Surrogate-model predictions

A complex of an extra, interstitial Li atom and an extra, interstitial N atom in hexagonal GaN was studied in estimated HSE06 (remark: shallow levels aren't counted), where its +1/0 ionization level above the VBM equals 1.72 eV.
Within surrogate HSE06, the Ge_Si-Mn_i pair in 4H-SiC (space group P63mc) (remark: shallow levels aren't counted) is found to have a transition level above valence band (+1/0) of 2.04 eV.
Within ML-predicted HSE06, a Fe atom at an interstitial site next to a H atom at an interstitial site in MgO (space group Fm-3m) is found to have a complex binding energy for total charge +3 of -0.56 eV.
Within surrogate HSE06, La on Hf's site next to Se on O's site in monoclinic HfO2 (space group P21/c) is found to have a binding energy (positive if they attract) (La_Hf(-1) + Se_O(+2) → La_Hf–Se_O(+1)) of 1.01 eV.
Within ML-HSE06, a fluorine atom occupying an oxygen site next to an extra, interstitial manganese atom in litharge-type SnO is found to have a binding energy (positive if they attract) (F_O(+1) + Mn_i(+1) → F_O–Mn_i(+2)) of -0.14 eV.
Within ML-estimated HSE06, fluorine on the antimony site paired with silicon substituting for gallium in zinc-blende GaSb (remark: shallow levels aren't counted) is found to have a transition level above valence band (+3/+1) of 0 eV.
The nearest-neighbour configuration of the B-on-N substitution and a single Hf atom replacing B in h-BN (space group P63/mmc) was studied in surrogate HSE06, where its reaction energy gain for B_N(-1) + Hf_B(+1) → B_N–Hf_B(0) equals 2.05 eV.
Within estimated HSE06, W occupying one Hf site and substitutional Ti on the Hf site side by side in HfZrO4 (space group Pc) (an ordered alloy) is found to have a binding energy of the pair in charge state -5 of -0.56 eV.
A single Te atom replacing O next to a single Fe interstitial in monoclinic ZrO2 (space group P21/c) was studied in estimated HSE06, where its pair binding energy for a Fermi level at mid-gap equals 0.45 eV.
The Zn interstitial with a vacancy left by a missing O atom as its nearest neighbour in wurtzite ZnO was studied in estimated HSE06 (remark: shallow levels aren't counted), where its transition level above valence band (+4/+2) equals 0.42 eV.
Within ML-predicted HSE06, F on O's site next to Mn on Ga's site in β-Ga2O3 (space group C2/m) is found to have a binding energy (positive if they attract) (Fermi level at the conduction band's bottom) of 0.63 eV.
Fe on the Al sublattice directly beside substitutional Nb on the Al site in rhombohedral LaAlO3 was studied in ML-estimated HSE06, where its stabilization energy of the pair in Fe_Al(+2) + Nb_Al(+2) → Fe_Al–Nb_Al(+4) equals -0.5 eV.
Within surrogate HSE06, F on the Ge site paired with a K atom at an interstitial site in diamond-cubic Ge (remark: shallow levels aren't counted) is found to have a ε(0/-1) referenced to the valence band edge of 0.73 eV.
Within estimated HSE06, the Zn_Si-H_i pair in β-Si3N4 (remark: shallow levels aren't counted) is found to have a depth of the 0/-1 level below the CBM of 5.1 eV.
S hopping via vacancies in CoSi2 (space group Fm-3m) (fluorite-type, on Si's site, paired with a vacancy of Si) was studied in ML-estimated r2SCAN, where its migration barrier equals 1.64 eV.
A complex of a F atom occupying an O site and an extra, interstitial Cl atom in α-Al2O3 was studied in ML-predicted HSE06 (remark: shallow levels aren't counted), where its 0/-2 charge-state transition energy above the VBM equals 7.59 eV.